Values estimated by a neural network for materials that may not exist.

Im-3m Li(110) on I4/m Nb5Se4(110) by ML-r²SCAN+rVV10 (remark: this method failed a lab check) => work of interfacial separation 1.26 J m⁻²
CdZn2Se3 (Fdd2, no. 43) by ML-r2SCAN => ion-clamped dielectric constant 6.48
Mg3MoO6 (R3), neutral Mo vacancy, Mo-rich by ML-r2SCAN => ΔEf 14.83 eV
C4H11NO6P2 (P-1, no. 2) by ML-r²SCAN+rVV10 => mh 11.3 m0
film of C2/m NbTe2(20-1) on P63mc AlN(11-20) by ML-r²SCAN+rVV10 (remark: this method failed a lab check) => work of interfacial separation 0.43 J m⁻²
Hf3ZrO8 (P-1), (100) surface by ML-r²SCAN+rVV10 => valence band maximum below the vacuum level 6.70 eV
CsCoF3 (Pm-3m, no. 221) by ML-r²SCAN+U => mh 17.2 m0
PdGaF6 (C2, no. 5), (2 0 -1)-oriented surface, from the bulk band edges by ML-r2SCAN => valence band maximum below the vacuum level 9.18 eV
TlCr3Te5 (P43212, no. 96) by ML-r2SCAN => estimated Eg 0.05 eV
Li4MgMo2Te8O24 (P1, no. 1) by ML-r²SCAN+U => effective mass of electrons 7.8 m0
amorphous Zr62Al38 oxide by ML-r²SCAN+rVV10 (remark: a learned potential made the glass) => Young modulus 145 GPa
SrHfO3/PbGe0.75Ti0.25O3 heterojunction (substrate: SrTiO3(001)) by an ML model of a dielectric-dependent hybrid + spin-orbit coupling (remark: this method failed a lab check) => conduction band offset Ec(PbTi0.25Ge0.75O3) − Ec(SrHfO3) -2.40 eV
GaBiO3 (R3c, no. 161), temperature: 300 K by ML-r2SCAN => κL (isotopically pure) 3.7 W m-1 K-1
In3FeGa3 (Cmcm, no. 63) by ML-r2SCAN => formation energy from the elements 0.08 eV atom⁻¹
SrRuAlO6 (P312, no. 149), (0001)-oriented surface, from the bulk band edges by ML-HSE06 => valence band maximum below the vacuum level 4.76 eV
a-Co64B36 by ML-r2SCAN (remark: a learned potential made the glass; the modulus is about 15% above a fully relaxed glass's) => Young modulus 217 GPa
PtSn4/AlN(10-10) by ML-r²SCAN with HSE06 band edges (remark: this method failed a lab check) => n-type SBH 2.69 eV
Th5NiBi3 (P63/mcm, no. 193) by ML-r2SCAN => formation energy from the elements -0.58 eV atom⁻¹
monolayer MoSSe (S side down) in contact with Ti2CCl2 by ML-r²SCAN+rVV10 with HSE06 band edges (remark: this method failed a lab check) => n-type SBH 0.38 eV
In0.0625Al0.9375As0.25Sb0.75/GaSb heterojunction (substrate: GaAs(001)) by ML-HSE06 + spin-orbit coupling (remark: this method failed a lab check) => conduction band offset Ec(GaSb) − Ec(In0.0625Al0.9375As0.25Sb0.75) 0.24 eV
SiP2 (Pnma, no. 62) by ML-r²SCAN+rVV10 => static dielectric constant ε0 9.2
Ba2Ti3O8 (C2/m, no. 12), barium–titanium anti-site defect pair, charge: 0 by ML-r2SCAN => total energy change on exchanging the positions of two nearby atoms 3.74 eV
I-4 ZnIn2Se4(100)/R-3m CuGaO2(01-12) heterojunction by ML-r²SCAN+rVV10 with HSE06 band edges => valence band offset Ev(ZnIn2Se4) − Ev(CuGaO2) -0.78 eV
1T-Nb2CS2 bilayer by ML-r²SCAN+rVV10 (remark: this method failed a lab check) => interlayer separation energy 0.393 J m⁻²